CaMg$_{3}$SiN$_{4}$ (I4$_{1}$/a, #88), Li-on-Ca substitution (Li$_{Ca}$) / ML-HSE06 (remark: further charges may be stable) / (0/-1) acceptor level above the valence band 0.46 eV
Dy2OS2 (P21/c), Mg on Dy's site / ML-HSE06 (remark: further charges may be stable; 4f levels left out) / (0/-1) acceptor level above the valence band 0.30 eV
Cu$_{2}$CdGeTe$_{2}$S$_{2}$ (C2, #5), B-on-Ge substitution (B$_{Ge}$) / ML-HSE06 (remark: further charges may be stable) / (0/-1) acceptor level above the valence band 0.04 eV
Ca$_{5}$Mg$_{2}$S$_{9}$ (R3c, #161), S-on-Mg antisite (S$_{Mg}$) / ML-DD-RSH-CAM (remark: further charges may be stable) / (0/-1) acceptor level above the valence band 1.81 eV
Sb2S3 (R-3m), C on S's site / ML-HSE06 (remark: further charges may be stable) / (0/-1) acceptor level above the valence band 0.22 eV
LaScO3 (Pnma), Mn on Sc's site / ML-r2SCAN with HSE06 band edges (remark: further charges may be stable) / (0/-1) acceptor level above the valence band 3.23 eV
Ba$_{2}$CaBi$_{2}$ (Cmc2$_{1}$, #36), Co-on-Ca substitution (Co$_{Ca}$) / ML-r2SCAN+rVV10 with HSE06 band edges (remark: further charges may be stable) / (0/-1) acceptor level above the valence band 0.84 eV
Ni$_{2}$In$_{2}$SeS$_{3}$ (C2, #5), Ni-on-In antisite (Ni$_{In}$) / ML-r2SCAN with HSE06 band edges (remark: further charges may be stable) / (0/-1) acceptor level above the valence band 0.65 eV
Sn(IO$_{3}$)$_{4}$ (P$\bar{1}$, #2), Hg-on-O substitution (Hg$_{O}$) / ML-r2SCAN+rVV10 with HSE06 band edges (remark: further charges may be stable) / (0/-1) acceptor level above the valence band 2.96 eV
Cs$_{2}$Te$_{3}$ (Cmc2$_{1}$, #36), H interstitial (H$_{i}$) / ML-HSE06 (remark: further charges may be stable) / (0/-1) acceptor level above the valence band 1.00 eV
Au$_{3}$SnP$_{7}$ (P2$_{1}$/m, #11), Rh-on-P substitution (Rh$_{P}$) / ML-HSE06 (remark: further charges may be stable) / (0/-1) acceptor level above the valence band 0.21 eV